Estimates from a network trained on simulations (not calculations).

Q: What does ML-r²SCAN give for W₅SiP₂ [Immm]?
A: The interband ε2 (0.75 eV) is 42.4.

Task: estimate the ML-r2SCAN+U result for Ag₂PuMoO₆ [P2₁/c].
Answer: distance to the next valence band of its spin 0.004 eV

Q: What does ML-r2SCAN and HSE06 give for Bi₂Cu(SeO₃)₄ [P2₁/c]?
A: The birefringence is 0.083.

Q: What does ML-r²SCAN give for Er2MgSi2 [P4/mbm]?
A: The reflectance (550 nm) is 48.5 %.

Q: What does ML-r2SCAN+rVV10 give for AlF₃(112̄0) covered by CoAl(110) (remark: this method failed a lab check)?
A: The work of adhesion (at most twice the metal's surface energy) is 0.352 J/m².

Task: estimate the ML-r²SCAN result for Rb₄Cr₃Sb₄WO₂₄ [P6̄].
Answer: distance to the next conduction band 0.01 eV

Q: What does ML-r2SCAN+rVV10 give for Y₃GaTe₂ [Immm]?
A: The daylight through a 10 nm film is 44.6 %.

Task: estimate the ML-r2SCAN+rVV10 result for PbPoO₃ [Cc].
Answer: Young's modulus 61 GPa

Task: estimate the ML-r2SCAN+rVV10 shifted to the HSE06 gap result for Rb₂Se₂HgBi₂ [R3̄m].
Answer: refractive index at 589 nm (across c) 3.45

Q: What does ML-r²SCAN give for Y2MnRu2 [Immm]?
A: The magnon bandwidth is 93 meV.

Q: What does ML-r²SCAN give for Ca₅AgIn₂ [I4/mcm]?
A: The interband ε2 (0.75 eV) is 45.1.

Task: estimate the ML-r²SCAN result for AlTaVCo [F4̄3m].
Answer: rms Fermi velocity 2.23 ×10⁵ m/s